formula & symmetry & case & functional & remark & result \\
\hline
Rb2Ac3SbSe2S6 & Cm & - & ML-r2SCAN+rVV10 & - & formation energy -1.77 eV per atom \\
tetragonal Ca8Sb5Cl & I-4 & neutral missing calcium atom (v(Ca)), calcium chemical potential at its upper limit & ML-r2SCAN+rVV10 & - & formation energy 3.04 eV \\
BeTe(110) covered by ScCo2 & - & - & ML-r2SCAN & - & interface energy 0.42 J/m² \\
I4/mmm TaNi2(110) on P63mc ZnO(0001)A & - & - & ML-r2SCAN+rVV10 & this method failed a lab check & work of separation 3.09 J/m² \\
Zn23N29O13H35 glass (at.%, mass density 2.432 g cm⁻³) & - & - & ML-r2SCAN & a learned potential made the glass & static dielectric constant 9.5 \\
monoclinic Li2GeAs3 & C2/m & (001) slab, from the bulk band edges & ML-HSE06 & - & ionization potential 4.10 eV \\
In0.625Al0.1875Ga0.1875As/GaAs1−xSbx (x = 0.8125) heterojunction, coherently strained to (110)-oriented ZnTe & - & - & ML-HSE06 with spin–orbit coupling & this method failed a lab check & hole barrier from the first layer into the second -0.58 eV \\
tetragonal Y3V7Co8Cu2 & P4/nmm & (201) slab & ML-r2SCAN & - & work function 3.83 eV \\
InGaP2(110) covered by Zr2Rh & - & - & ML-r2SCAN with HSE06 band edges & this method failed a lab check & electron barrier 0.76 eV \\
hexagonal NbBe2 & P6_3/mmc & - & ML-r2SCAN & - & plasma frequency 3.21 eV \\
CdSe(0001) covered by Hf2Pd & - & - & ML-r2SCAN & - & interface energy -0.18 J/m² \\
hexagonal Al3As & P6_3/mmc & (10-10) slab & ML-r2SCAN & - & surface energy 0.56 J/m² \\